Learned estimates of DFT results for real and hypothetical materials (not calculations):

With ML-r²SCAN, we obtain for Rb16Mg3Ni21Te32 (rubidium magnesium nickel telluride) [Pccm] a bulk/shear modulus ratio of 1.73.

With ML-r2SCAN+rVV10, we obtain for Cs2SnAs2 (cesium tin arsenide) [Ibam] (absolute temperature 300 K) a phonon thermal diffusivity of 0.73 mm²/s.

With ML-rev-vdW-DF2, we obtain for Np7Se12 [P-3m1] a magnetic moment per atom of 1.236 Bohr magnetons per atom.

With ML-r²SCAN, we obtain for V2Sn6Ge [P4/mmm] a Re(ε) at 633 nm of -3.5.